Surrogate-model predictions

[ML-r²SCAN+rVV10] tetragonal FePt(001) covered by cubic FeNi3(100): work of separation = 5.1 J/m²
[ML-r²SCAN+rVV10] Fm-3m LaH2(111) on Im-3m W(111): work of separation = 2.5 J/m²
[ML-r²SCAN+rVV10] cubic antiperovskite Ca3PN(110) covered by MgCu2-type NdPt2(110) (remark: this method failed a lab check: work of separation): work of separation = 1.87 J/m²
[ML-r²SCAN+rVV10] double perovskite Ca3WO6(10-1) covered by hexagonal Ti2AlC(0001) (remark: this method failed a lab check: work of separation): work of separation = 3.04 J/m²
[ML-r²SCAN+rVV10] Fm-3m PrN(100) on I4/mmm Ba4Sb2O(001): work of separation = 0.65 J/m²
[ML-r²SCAN+rVV10] monoclinic NbAs2(001) covered by TiAl3-type NbGa3(101): work of separation = 2.6 J/m²
[ML-r²SCAN+rVV10] Sn(100) in contact with Zr-terminated Zr2SnC(0001) (211 MAX type) (remark: this method has passed no lab check, and failed one on pairs that react): work of separation = 3.22 J/m²
[ML-r²SCAN+rVV10] rhombohedral SrNiF6(11-20) covered by hexagonal TiSe(10-10) (remark: this method failed a lab check: work of separation): work of separation = 2.55 J/m²